Estimates for ideal, clean interfaces

We ran surrogate r2SCAN+rVV10 on Cu6Sn5(001) (C2/c) deposited on TbZn(100) (Pm-3m) and found that its interface separation energy is 2.8 J m⁻².

We ran surrogate r2SCAN+rVV10 on Ti6Ge5(110) (Ibam) deposited on Tc(10-11) (P63/mmc) and found that its interface separation energy is 4.8 J m⁻².

We ran surrogate r2SCAN+rVV10 on an AgMg(110)/TaSi2(0001) stack (remark: this method has passed no lab check, and failed one on pairs that react) and found that its work of interfacial separation per unit area is 2.4 J m⁻².

We ran surrogate r2SCAN+rVV10 on Fm-3m Ag(110) on P63/mmc Ru(0001) and found that its interface separation energy is 2.8 J m⁻².

When TaP(101) (I41md) deposited on Co2MnGe(111) (Fm-3m) is calculated with surrogate r2SCAN+rVV10, the interface separation energy is 4.5 J m⁻².

When IrGe(101) (Pnma) deposited on Sr4As2O(001) (I4/mmm) is calculated with surrogate r2SCAN+rVV10 (remark: this method failed a lab check: work of separation), the interface separation energy is 1.2 J m⁻².

We ran surrogate r2SCAN+rVV10 on Ti2N(110) (P42/mnm) deposited on BaZnOS(110) (Cmcm) (remark: this method failed a lab check: work of separation) and found that its interface separation energy is 3.5 J m⁻².

We ran surrogate r2SCAN+rVV10 on Pt2Si(101) (I4/mmm) deposited on NdNbO4(010) (C2/c) (remark: this method failed a lab check: work of separation) and found that its interface separation energy is 0.8 J m⁻².

We ran surrogate r2SCAN+rVV10 on Bi2Ir2O7(100) (Fd-3m) deposited on WO3(001) (P4/nmm) (remark: this method failed a lab check: work of separation) and found that its interface separation energy is 0.7 J m⁻².

When TaN(11-20) (P-62m) deposited on SnF4(001) (I4/mmm) is calculated with surrogate r2SCAN+rVV10 (remark: this method failed a lab check: work of separation), the interface separation energy is 0.3 J m⁻².

When LiPd(0001) (P-6m2) deposited on LaNbO4(110) (C2/c) is calculated with surrogate r2SCAN+rVV10 (remark: this method failed a lab check: work of separation), the interface separation energy is 0.9 J m⁻².

When VN(100) (Fm-3m) deposited on Pt3Si(110) (C2/m) is calculated with surrogate r2SCAN+rVV10, the interface separation energy is 2 J m⁻².

When I41md TaP(101) on Pm-3m SrMg(110) is calculated with surrogate r2SCAN+rVV10, the interface separation energy is 2.6 J m⁻².

We ran surrogate r2SCAN+rVV10 on SrSe(100) (Fm-3m) deposited on GeTe(110) (Fm-3m) and found that its interface separation energy is 0.4 J m⁻².

We ran surrogate r2SCAN+rVV10 on TiAl3(001) (I4/mmm) deposited on WO3(001) (P4/nmm) (remark: this method failed a lab check: work of separation) and found that its interface separation energy is 2.4 J m⁻².

When P4/mmm PdHg(101) on Fm-3m Li2S(111) is calculated with surrogate r2SCAN+rVV10 (remark: this method failed a lab check: work of separation), the interface separation energy is 0.6 J m⁻².